Estimated by a model fitted to DFT

| Compound | Method | Remark | Work of separation [J m⁻²] |
|---|---|---|---|
| ZnTe(100) [F-43m] deposited on BaHCl(101) [P4/nmm] | ML-r²SCAN+rVV10 | - | 0.59 |
| Zr₅Si₃(10-10) [P6₃/mcm] deposited on La₂Hf₂O₇(110) [Fd-3m] | ML-r²SCAN+rVV10 | this method failed a lab check: work of separation | 1.36 |
| CuAu(101)/MoC(10−10) interface | ML-r²SCAN+rVV10 | this method has passed no lab check, and failed one on pairs that react | 2.95 |
| TiN(100) [Fm-3m] deposited on CuMnAs(001) [P4/nmm] | ML-r²SCAN+rVV10 | - | 1.95 |
| Ru(10-11) [P6₃/mmc] deposited on TaB₂(10-12) [P6/mmm] | ML-r²SCAN+rVV10 | - | 4.72 |
| V₂GaC(0001) [P6₃/mmc] deposited on TaO₂(100) [P4₂/mnm] | ML-r²SCAN+rVV10 | - | 3.74 |
| HfSi₂(010) [Cmcm] deposited on Ni(111) [Fm-3m] | ML-r²SCAN+rVV10 | - | 4.73 |
| Tl(0001) [P6₃/mmc] deposited on NiSi(111) [Pnma] | ML-r²SCAN+rVV10 | - | 1.83 |
| Y₅Si₃(10-10) [P6₃/mcm] deposited on Mo₂N(001) [I4₁/amd] | ML-r²SCAN+rVV10 | - | 3.07 |
| Fm-3m Al(110) on Fm-3m PtIn2(110) | ML-r²SCAN+rVV10 | - | 1.87 |
| Fd-3m LiZn(110) on Fm-3m PbSe(100) | ML-r²SCAN+rVV10 | this method failed a lab check: work of separation | 1.05 |
| TaO₂(100) [P4₂/mnm] deposited on CaMg₂Bi₂(10-11) [P-3m1] | ML-r²SCAN+rVV10 | this method failed a lab check: work of separation | 0.63 |
| TaB₂(10-11) [P6/mmm] deposited on LuPd(111) [Pm-3m] | ML-r²SCAN+rVV10 | - | 2.75 |
| TiAl(001) [P4/mmm] deposited on Mg₂PN₃(100) [Cmc2₁] | ML-r²SCAN+rVV10 | this method failed a lab check: work of separation | 2.04 |
| W₅Si₃(100) [I4/mcm] deposited on MoO₂(001) [P4₂/mnm] | ML-r²SCAN+rVV10 | - | 2.85 |
| CdSiAs₂(110) [I-42d] deposited on AlAs(110) [F-43m] | ML-r²SCAN+rVV10 | - | 1.63 |
| R-3m NaInSe2(10-11) on R-3m TlBiS2(0001) | ML-r²SCAN+rVV10 | - | 0.49 |
| In(001) [I4/mmm] deposited on Nb₆C₅(021) [C2/m] | ML-r²SCAN+rVV10 | - | 1.98 |
| Ni₃Sn₄(001) [C2/m] deposited on Rh₂P(100) [Fm-3m] | ML-r²SCAN+rVV10 | - | 3.69 |
| LaMg₃(100) [Fm-3m] deposited on Cu(111) [Fm-3m] | ML-r²SCAN+rVV10 | - | 2.28 |
| MoB₂(01-12) [R-3m] deposited on VB₂(10-12) [P6/mmm] | ML-r²SCAN+rVV10 | - | 3.74 |
| Fm-3m YSe(100) on Im-3m Nb(100) | ML-r²SCAN+rVV10 | - | 1.89 |
| MnPd(101) [P4/mmm] deposited on Li₂Se(111) [Fm-3m] | ML-r²SCAN+rVV10 | this method failed a lab check: work of separation | 0.98 |
| PdSi(111) [Pnma] deposited on NbGe₂(10-10) [P6₂22] | ML-r²SCAN+rVV10 | - | 2.61 |
| Zr₉S₂(001) [I4₁/amd] deposited on SiO₂(001) [P4₁2₁2] | ML-r²SCAN+rVV10 | this method failed a lab check: work of separation | 3.2 |
| Pd₄S(001) [P-42₁c] deposited on Pd(100) [Fm-3m] | ML-r²SCAN+rVV10 | - | 3.24 |
| P63/mmc MnTe(0001) on R-3m Ge4As2Te7(0001) | ML-r²SCAN+rVV10 | - | 0.35 |
| KAlF₄(001) [P4/mbm] deposited on InSe(0001) [P6₃/mmc] | ML-r²SCAN+rVV10 | - | 0.12 |
| Cmcm TiSi2(010) on P63/mmc Na3P(10-10) | ML-r²SCAN+rVV10 | this method failed a lab check: work of separation | 0.88 |
| Hf₂Si(101) [I4/mcm] deposited on PbF₄(001) [I4/mmm] | ML-r²SCAN+rVV10 | this method failed a lab check: work of separation | 7.69 |
| ZnF₂(100) [P4₂/mnm] deposited on PdS(001) [P4₂/m] | ML-r²SCAN+rVV10 | - | 0.46 |
| Pt₃Si(11-1) [C2/m] deposited on MgPSe₃(0001) [R-3] | ML-r²SCAN+rVV10 | this method failed a lab check: work of separation | 0.71 |